{"compound": "Ba₄HfP₄", "space_group": "#16", "method": "ML-r2SCAN+rVV10", "rate of change of the band gap with pressure [meV/GPa]": -22}
{"compound": "YbRhAl₂", "space_group": "#63", "method": "ML-r²SCAN", "Poisson ratio": 0.290}